Machine-learning estimates, not calculations

## BeO in P63mc, chlorine migration by the vacancy mechanism, wurtzite, on O's site, paired with a vacancy of O, charge +1
estimated r2SCAN results
long-range migration barrier: 5.07 eV

## WSe2, interstitially diffusing H in charge state -1, bulk 2H
ML-predicted HSE06 results
migration barrier: 0.93 eV

## LaAlO3 in R-3c, Ta migration by the interstitial mechanism, rhombohedral, charge 0
surrogate r2SCAN results
diffusion barrier: 1.57 eV

## Si2N2O in Cmc21, Ta_int carrying total charge +1, orthorhombic
surrogate HSE06 results
migration energy: 0.99 eV

## α-Al2O3, As_O with a neighbouring V_O carrying total charge +1
ML-estimated r2SCAN results
kinetic barrier to long-range diffusion: 2.93 eV

## Pt in Fm-3m, Nb hopping via vacancies, fcc, on Pt's site, paired with a vacancy of Pt
ML-predicted r2SCAN results
rate-limiting migration barrier: 1.38 eV

## rock-salt TiC, Ta_Ti-V_Ti pair
ML-predicted r2SCAN results
migration barrier: 5.49 eV

## Si, Pd_Si + V_Si complex, q = +1, diamond-cubic
ML-r2SCAN results
migration barrier: 1.18 eV

## SiGe, ordered as zinc blende (the real alloy is random), -2 state of S on interstitial sites
surrogate HSE06 results
migration barrier: 1.25 eV

## InP, Al substituting In and migrating via a In vacancy [-3], zinc-blende
ML-estimated HSE06 results
migration barrier: 2.35 eV

## GaSb in F-43m, +1 state of the Sc_Ga-V_Ga pair, zinc-blende
ML-HSE06 results
migration enthalpy: 1.77 eV

## Si3N4 in P63/m, C hopping via vacancies, β-phase, on N's site, paired with a vacancy of N, charge 0
estimated r2SCAN results
hopping barrier for long-range diffusion: 5.07 eV